Estimates, from a fitted model

# ML-estimated hardness [GPa]; ML-estimated thermal conductivity κ [W/(m K)]
PSb2O5: 3.3 2.3
Zr12Se: 3.4 6.7
ErAu4Sn: 2.4 18
In3N4Nd: 9 10
HoP3Zn3: 5.2 3.7
Gd3Co5O12: 13 5.7
Co0.96Fe0.015Ni0.029Sb0.95As0.05S0.996: 9 4.9